Surrogate-model predictions

surrogate HSE run on wurtzite AlN in P63mc, Co-N pair (Co_i–N_i) finished: binding energy (positive if they attract) (Co_i(+1) + N_i(+1) → Co_i–N_i(+2)) = 0.54 eV